ML estimates

La₆PdTe₂ [#189] by ML-r²SCAN+rVV10 -> cohesive energy with SOC 4.76 eV/atom
Al₆AgAu₅ [#65] by ML-r²SCAN -> cohesive energy with SOC 3.82 eV/atom
SrPtCuBi₂ [#129] by ML-r²SCAN -> cohesive energy with SOC 3.33 eV/atom
NiAl₁₆Hf₇O₄₀ [#1] by ML-r²SCAN -> cohesive energy with SOC 6.73 eV/atom